Source of all values: a machine-learned model estimating the named method's output, not calculations or measurements. Some random noise has been added.

Within ML-estimated HSE06, the defect-pair binding energy for 1L WSe2 in which the Se monovacancy has captured a single Mo adatom (remark: all defects neutral) comes to 2.6 eV.
ML-estimated HSE06 puts the E_b for neutral defects (positive means attraction) for a palladium atom occupying a cadmium lattice site next to an interstitial boron atom in cubic cadmium(II) telluride at 2.8 eV.
Based on ML-estimated HSE06, the binding energy (positive if they attract) (between neutral defects) for Y on Ti's site next to interstitial Zn in rutile TiO2 (P42/mnm) is estimated at 3.6 eV.
At the ML-estimated HSE06 level, the binding energy (positive if they attract) (between neutral defects) for a Cd atom occupying an Al lattice site adjacent to an interstitial Cu atom in rhombohedral LaAlO3 (No. 167) is 4.2 eV.
The ML-estimated HSE06 number for the pairing energy (neutral pair from neutral constituents, isolated defects minus complex) of the Pt_Si–Hf_i pair in zincblende silicon carbide is about 4.51 eV.
If you need the binding energy (positive if they attract) (between neutral defects) for the B–F complex (B_{Al}–F_{i}) in theta-alumina, ML-estimated HSE06 gives 1.24 eV.
[ML-estimated HSE06] The binding energy (positive if they attract) (between neutral defects) for B on Zn's site next to O on S's site in zinc-blende ZnS is about 1.2 eV.
According to ML-estimated HSE06, the pairing energy for neutral pair from neutral constituents (positive if bound) for an interstitial vanadium atom complexed with Mg-site Pd in B1 magnesium oxide equals about 4.6 eV.
The table lists the ML-estimated HSE06 pair binding energy for neutral defects (isolated defects minus complex) for the complex formed by Ag at an interstitial site and Na at an interstitial site (Ag_i–Na_i) in 4H-silicon carbide as 2.1 eV.
Based on ML-estimated HSE06, the binding energy Eb (neutral pair from neutral constituents, positive means attraction) for Mnᵢ-Se(N) in wurtzite gallium mononitride (No. 186) is estimated at 0.52 eV.
The ML-estimated HSE06 result for the binding energy (positive if they attract) (between neutral defects) of the carbon–aluminum complex (C_i–Al_i) in θ-Al2O3 is 3.9 eV.
The ML-estimated HSE06 value of the pairing energy (> 0 is attractive) for neutral pair from neutral constituents for P on S's site next to interstitial Ti in 2H-WS2 (P63/mmc) is 2.0 eV.
The association energy for neutral defects (energy released on pairing) for a defect pair of Ag incorporated on the Ga sublattice and As incorporated on the N sublattice (AgGa–AsN) in wurtzite GaN (P6<sub>3</sub>mc), according to ML-estimated HSE06, is about 1.12 eV.
Note that the ML-estimated HSE06 E<sub>bind</sub> (positive = bound) for neutral pair from neutral constituents for a nearest-neighbor Ag<sub>i</sub>–F<sub>i</sub> pair in sinoite (disilicon dinitride oxide) is 4.2 eV.
Method: ML-estimated HSE06; property: binding energy (positive if they attract) (between neutral defects); structure: the P$_\text{S}$–Ag$_\text{i}$ complex in zinc-blende SZn (F$\bar{4}$3m, cubic); value: 3.6 eV.
For reference, the ML-estimated HSE06 association energy for neutral defects (positive = bound) for the H–Zn complex (H_i–Zn_Si) in quartz (SiO2) (P3221) is about 6.0 eV.
Within the ML-estimated HSE06 approximation, the pair binding energy (neutral pair from neutral constituents, positive = bound) for the (Alᵢ–Fᵢ) defect complex in beta-gallium sesquioxide (C2/m, #12) takes the value 3.92 eV.
ML-estimated HSE06 E_bind (neutral defects, energy released on pairing) for the Si–Bi complex (Si_P–Bi_P) in GaP: about 0.44 eV.
